ML estimates for materials that may not exist (not simulated directly):

## LaCo2F7 [P2_12_12_1]
ML-r²SCAN+U+rVV10 results
effective mass (holes): 32 m_0

## amorphous Sr61Ca30Nb9 oxynitride with 39% N
ML-r²SCAN with HSE06's shift results
remark: a learned potential made the glass; this method failed a lab check
estimated optical band gap Eg from the Tauc plot: 2.6 eV

## KxAg1−xNbO3 (x = 0.5)/KTaxSb1−xO3 (x = 0.25) interface, pseudomorphic on K0.5Ag0.5TaO3(001)
an ML model of a dielectric-dependent hybrid + SOC results
remark: this method failed a lab check
conduction-band offset (second layer minus the first layer): -0.3 eV

## CuScSe2 [Pnma], native selenium interstitial, in the growth that favours it most
ML-r²SCAN+rVV10 with HSE06 band edges results
remark: further charges may be stable
E_form (EF at midgap): 1.9 eV

## orthorhombic SrN6(001) on top of trigonal Hf2N2S(0001)
ML-r²SCAN+rVV10 with HSE06 band edges results
valence-band offset (film minus the substrate): -1.7 eV

## Rh2Se3 [I4_1/amd]
ML-r²SCAN+rVV10 results
B0: 94 GPa

## CaNiP2O7 [P-1], (100) surface, from the bulk band edges
ML-HSE06 hybrid DFT results
ionization potential: 8.6 eV

## Mn2CrFe10Ir9Os3 [Pmmn]
ML-r2SCAN meta-GGA results
B0: 237 GPa

## Ba9Mn3Co2NiO18 [R-3c], (11-20) surface
ML-r2SCAN meta-GGA results
ionization potential: 2.4 eV

## NaCuRhF6 [P4_2nm]
ML-r2SCAN meta-GGA results
effective mass (holes): 14 m_0

## BaSrZr2Cu2S4O4 [P2_1/c], (010) surface, from the bulk band edges
ML-HSE06 hybrid DFT results
ionization potential: 5.5 eV

## La3Ba7Ga4 [C2/m], (112) surface
ML-RPBE results
Cl adsorption energy (RPBE): -2.9 eV